* rhombohedral gallium sesquitelluride in R3, No. 146, at 300 K: ML-r2SCAN+rVV10 lattice thermal conductivity 2.19 W/m·K
* trigonal Sm2SnI2 in P-3m1, No. 164, at 300 K: ML-r2SCAN+rVV10 lattice thermal conductivity 4.0 W/m·K
* tetragonal NdBi2O4I in P4/mmm, No. 123, at 300 K: ML-r2SCAN meta-GGA lattice thermal conductivity 5.3 W/m·K
* Be2SeS in P3m1, at 300 K: ML-r2SCAN+rVV10 lattice thermal conductivity 73 W/m·K